Machine-learning estimates, not calculations

Calculations on vacancy-mediated As_N (V_N partner) [+3] in AlN [P63mc] (wurtzite) with ML-r2SCAN yield a migration barrier of 3.39 eV.
Calculations on a Zr_B substitution paired with interstitial Li in zinc-blende BAs with ML-estimated HSE06 yield a pair binding energy for a Fermi level at mid-gap of -0.14 eV.
With ML-predicted HSE06, we obtain for Mg on Al's site next to Si on O's site in θ-Al2O3 (remark: shallow levels aren't counted) a +3/+1 charge-state transition energy above the VBM of 2.65 eV.
Calculations on B substituting Sc and migrating via a Sc vacancy, q = -3 in bixbyite Sc2O3 with ML-estimated r2SCAN yield a migration barrier of 2.21 eV.
With surrogate HSE06, we obtain for interstitial Cu paired with Mn at an interstitial site at nearest-neighbour distance in beta-Ga2O3 [C2/m] a charge-conserving binding energy for Cu_i(+1) + Mn_i(+1) → Cu_i–Mn_i(+2) of 0.1 eV.
Calculations on Be occupying one In site in the first coordination shell of Ti at a site normally held by In in cubic In2O3 with ML-estimated HSE06 (remark: shallow levels aren't counted) yield a transition level for +2/+1 relative to the VBM of 0.64 eV.
With ML-HSE06, we obtain for O occupying one Hf site directly beside the W_Hf substitutional defect in monoclinic HfO2 (remark: shallow levels aren't counted) a 0/-1 charge-state transition energy above the VBM of 3.27 eV.
Calculations on the 1NN complex of Ge on the Ga sublattice with one K atom in an interstitial position in alpha-GaN with surrogate HSE06 yield a complex binding energy for total charge +2 of -0.44 eV.
With ML-predicted HSE06, we obtain for interstitial Nb atoms, q = +2 in ZnO (wurtzite) a long-range migration barrier of 1.01 eV.
Calculations on O substituting for Si next to Sb on the Si site in silicon with ML-predicted HSE06 yield a neutral binding energy of 1.58 eV.
With estimated HSE06, we obtain for an extra Fe atom between lattice sites immediately neighbouring Be substituting for Zr in m-ZrO2 a binding energy (positive if they attract) (Be_Zr(-2) + Fe_i(+2) → Be_Zr–Fe_i(0)) of 2.39 eV.
With ML-estimated HSE06, we obtain for interstitial Li and interstitial Li side by side in diamond-cubic Ge [Fd-3m] a binding energy (positive if they attract) (Li_i(+1) + Li_i(+1) → Li_i–Li_i(+2)) of -0.24 eV.
Calculations on the S_O substitutional defect directly beside a single In atom replacing Ge in quartz-type GeO2 with surrogate HSE06 (remark: shallow levels aren't counted) yield a transition level above valence band (+1/0) of 2.16 eV.
Calculations on the C_Sn-I_O complex in alpha-SnO with ML-estimated HSE06 yield a pair binding energy at total charge +3 of 0.6 eV.
Calculations on a complex of Y in place of one In atom and the As vacancy in CuAu-I ordered InGaAs2 (an ordered alloy) with ML-HSE06 yield a fixed-charge binding energy for Y_In(0) + v_As(+1) → Y_In–v_As(+1) of 0.24 eV.
With surrogate HSE06, we obtain for the 1NN complex of O at an interstitial site with W at a site normally held by Ga in zinc-blende GaAs (remark: shallow levels aren't counted) a transition level above valence band (0/-1) of 1.28 eV.
With ML-estimated HSE06, we obtain for the Al_Si-Ca_Si complex in zircon-type ZrSiO4 (remark: shallow levels aren't counted) a transition level above valence band (0/-1) of 1.14 eV.
Calculations on the P monovacancy immediately neighbouring substitutional I on the P site in zinc-blende InP with ML-predicted HSE06 yield a complex binding energy, I_P(+2) + v_P(-1) → I_P–v_P(+1) of 0.98 eV.
With ML-predicted HSE06, we obtain for Mn on Sn's site next to Si on Sn's site in rutile SnO2 (remark: shallow levels aren't counted) a thermodynamic +3/+2 level above the valence band of 0.14 eV.
With ML-estimated HSE, we obtain for vanadium interstitial migration in ordered crystalline InGaZnO4 (+1 charge state) a migration barrier of 0.9 eV.
With ML-estimated HSE06, we obtain for the Fe_Hf-Fe_i pair in HfZrO4 [Pc] (an ordered alloy) (remark: shallow levels aren't counted) a transition level above valence band (+4/+3) of 0.58 eV.
Calculations on Mn on C moving with a neighbouring V_C in the -2 charge state in SiC [F-43m] (3C) with ML-predicted HSE06 yield a hopping barrier for long-range diffusion of 4.47 eV.
Calculations on a complex of a P_O substitution and a nitrogen atom at an interstitial site in alpha-quartz SiO2 with surrogate HSE06 (remark: shallow levels aren't counted) yield a 0/-1 level, VBM-referenced of 5.8 eV.
With ML-predicted r2SCAN, we obtain for Ta interstitial in charge state +2 in Cu2O (cuprite) a kinetic barrier to long-range diffusion of 1.25 eV.